Surrogate-model predictions for materials that may not exist (not first-principles results):

Q: What does ML-r²SCAN give for a neutral N vacancy in Mg4Be2N (I41/amd) (N-rich)?
A: The defect formation enthalpy ΔHf is 3.63 eV.

Task: estimate the ML-r2SCAN with HSE06's shift result for glassy Te54Ge27Sn19 (remark: a learned potential made the glass; this method failed a lab check).
Answer: predicted Tauc gap energy ET 0.37 eV